Machine-learning estimates, not calculations

At the ML-predicted r2SCAN+rVV10 level, Ba3As2O8(0001) [R-3m]/BaAgSb(0001) [P6_3/mmc] shows a work of separation per unit area of 0.7 J m-2.
According to ML-predicted r2SCAN+rVV10, the TaN-terminated ε-TaN-type TaN(11−21)–TiN(001) interface (remark: this method has passed no lab check, and failed one on pairs that react) has an interface separation energy of 2.5 J m-2.
At the ML-predicted r2SCAN+rVV10 level, I4/mmm Pt2Si(101) on P-3m1 CaCd2Sb2(0001) (remark: this method failed a lab check: work of separation) shows a work of separation per unit area of 1.5 J m-2.
At the ML-predicted r2SCAN+rVV10 level, Ba4Sb2O(001) [I4/mmm]/HfO2(010) [Pbca] shows a work of separation per unit area of 1 J m-2.
According to ML-predicted r2SCAN+rVV10, HfTe5(010) [Cmcm]/Ti2AlN(10-10) [P6_3/mmc] has a work of separation per unit area of 0.8 J m-2.
At the ML-predicted r2SCAN+rVV10 level, ThTe(110) [Pm-3m]/Mo5Ge3(101) [I4/mcm] shows a work of separation per unit area of 2.6 J m-2.
According to ML-predicted r2SCAN+rVV10, Nb3Au(100) [Pm-3n]/Co2MnSn(100) [Fm-3m] has a work of separation per unit area of 4.5 J m-2.
According to ML-predicted r2SCAN+rVV10, P6/mmm TaB2(10-11) on I41md TaP(101) has a work of separation per unit area of 2.9 J m-2.
According to ML-predicted r2SCAN+rVV10, Fd-3m LiZn(100) on Fm-3m RbF(100) (remark: this method failed a lab check: work of separation) has a work of separation per unit area of 0.5 J m-2.
According to ML-predicted r2SCAN+rVV10, I4/mcm Mo2B(101) on Pm-3m TbHg(100) has a work of separation per unit area of 3.7 J m-2.
According to ML-predicted r2SCAN+rVV10, I4/mmm TiAl3(001) on R-3m LiPb(10-11) has a work of separation per unit area of 1.9 J m-2.
At the ML-predicted r2SCAN+rVV10 level, NbGa3(112) [I4/mmm]/LuMg(110) [Pm-3m] shows a work of separation per unit area of 2.6 J m-2.
At the ML-predicted r2SCAN+rVV10 level, the MoN(10−10)–Zr(0001) interface (remark: this method has passed no lab check, and failed one on pairs that react) shows an interface separation energy of 4.2 J m-2.
According to ML-predicted r2SCAN+rVV10, R-3m KDyS2(10-14) on Fm-3m Ar(111) has a work of separation per unit area of 0.1 J m-2.
At the ML-predicted r2SCAN+rVV10 level, PtSi(101) [Pnma]/Co2FeAl(110) [Fm-3m] shows a work of separation per unit area of 3.4 J m-2.
At the ML-predicted r2SCAN+rVV10 level, NiAs(10-10) [P6_3/mmc]/Ta3Al2C(100) [P4_132] shows a work of separation per unit area of 2.9 J m-2.
According to ML-predicted r2SCAN+rVV10, PtO2(100) [Pnnm]/BaSe(100) [Fm-3m] has a work of separation per unit area of 1.4 J m-2.
At the ML-predicted r2SCAN+rVV10 level, FeNi3(110) [Pm-3m]/Ni3Sn4(20-1) [C2/m] shows a work of separation per unit area of 3.3 J m-2.
At the ML-predicted r2SCAN+rVV10 level, Mo5Ge3(101) [I4/mcm]/Cu2GeTe3(121) [Imm2] shows a work of separation per unit area of 2.6 J m-2.
According to ML-predicted r2SCAN+rVV10, Fm-3m CdF2(110) on Fm-3m MgS(100) has a work of separation per unit area of 1.3 J m-2.
According to ML-predicted r2SCAN+rVV10, MnPt(110) [P4/mmm]/InP(111)B [F-43m] (remark: this method failed a lab check: work of separation) has a work of separation per unit area of 2.3 J m-2.
According to ML-predicted r2SCAN+rVV10, P-3m1 SrMg2Sb2(0001) on Fm-3m GeTe(111) has a work of separation per unit area of 0.5 J m-2.
According to ML-predicted r2SCAN+rVV10, HfB2(11-20) [P6/mmm]/Nb3Au(100) [Pm-3n] has a work of separation per unit area of 5 J m-2.
According to ML-predicted r2SCAN+rVV10, TaN(10-10) [P-6m2]/AlSb(111)B [F-43m] (remark: this method failed a lab check: work of separation) has a work of separation per unit area of 0.9 J m-2.